README: all listed values are machine-learned estimates of what the stated method would give and should not be cited as calculations or measurements. Some random noise has been added.

The ML-DFT (r2SCAN) number for the interfacial dopant segregation energy of one Al atom in place of a host Ge atom located at the Ge(111)/Ni₃Ge (Cu3Au type) boundary (remark: an idealized interface) is about -0.80 eV.
If you need the dopant segregation energy (positive if the dopant prefers the semiconductor interior to every interface site) for the Lu₃Si₅/Si(111) interface with the Pd_i defect (remark: an idealized interface), ML-DFT (r2SCAN) gives -1.0 eV.
Note on an interface between Bi and Si(100) containing a single S interstitial (remark: an idealized interface): segregation energy (dopant energy at the best interface site minus that inside the semiconductor) with ML-DFT (r2SCAN) is -2.87 eV.
Note that the ML-DFT (r2SCAN) segregation energy (energy change on moving the dopant from inside the semiconductor to its most stable interface site) for the Hf_i defect at the buried interface of Mo-covered Si(111) (remark: an idealized interface) is -3.4 eV.
With exchange and correlation described by ML-DFT (r2SCAN), the segregation energy (minimum dopant energy over interface sites minus its energy within the semiconductor) for one Al atom in place of a host Si atom at the interface that SiGe(110) forms with Hf₅Si₃ (remark: an idealized interface) is -1.3 eV.
Note that the ML-DFT (r2SCAN) interface segregation energy (lowest-energy interface site minus semiconductor bulk site) for the W/Ge(110) heterointerface hosting an extra Pd atom between lattice sites (remark: an idealized interface) is -1.9 eV.
Here the best-site segregation energy (interface minus semiconductor interior) for ScIn₃ on Si(100) with the Au_i defect at the interface (remark: an idealized interface) is given by ML-DFT (r2SCAN) as -3.16 eV.
Applied to one As atom in place of a host Ge atom placed at the Nb₃Ge-on-Ge(110) interface (remark: an idealized interface), ML-DFT (r2SCAN) gives the energy of segregation (dopant at the optimal interface site minus dopant in the semiconductor) as -1.9 eV.
The predicted energy of segregation (dopant at the optimal interface site minus dopant in the semiconductor) for Au at an interstitial site located at the Ge(100)/Er₅Si₃ boundary (remark: an idealized interface), using ML-DFT (r2SCAN), is -3.43 eV.
The ML-DFT (r2SCAN) data give the best-site segregation energy for an interface between YSi (CrB type) and Ge(110) containing one P atom in place of a host Ge atom (remark: an idealized interface) as about -1.41 eV.
Within the ML-DFT (r2SCAN) approximation, the segregation energy per dopant atom for N on a host lattice site at the interface of SiGe(100) with an overlayer of HfGe (remark: an idealized interface) takes the value -3.49 eV.
